# Learned estimates of DFT results for real and hypothetical materials

## monolayer SnO on CoSi2(111)
ML-r2SCAN+rVV10 results
Wad (unrelaxed): 1.21 J/m2

## Nb2CS2/single-layer MoTe2
ML-r2SCAN+rVV10 results
Wad (unrelaxed): 0.36 J/m2

## monolayer ZrNCl on Os(10-10)
ML-r2SCAN+rVV10 results
Wad (unrelaxed): 0.46 J/m2

## IrTe2/single-layer WS2
ML-r2SCAN+rVV10 results
Wad (unrelaxed): 0.30 J/m2

## monolayer HfS2 on Ir(100)
ML-r2SCAN+rVV10 results
Wad (unrelaxed): 2.03 J/m2

## Mg(10-10)/single-layer SnO
ML-r2SCAN+rVV10 results
Wad (unrelaxed): 0.37 J/m2

## Cr(110)/single-layer GeSe
ML-r2SCAN+rVV10 results
Wad (unrelaxed): 4.43 J/m2

## monolayer BiOCl on Mo(111)
ML-r2SCAN+rVV10 results
Wad (unrelaxed): 0.76 J/m2